Estimates, from a fitted model

compound | ML-estimated energy of formation [eV atom⁻¹]
GdAgF4, -3.3
LiAgSe, -0.73
LiIn₃, -0.21
Co₀.₄Al₂.₆O₄, -3.2
TaCo, -0.23
BeAl2S4, -1.3
CaMg(TeO₃)₂, -2.1
SrBi₂O₄, -1.8
LuLa₃O₆, -3.8
NaAlBr4, -1.6
ordered Ca₀.₅Sr₀.₅, -0.04
Cu0.9Fe0.1Au, -0.03
Ni₃As₂, -0.31
GePb, 0.15
Eu₂C, -0.24
NiH₂, 0.01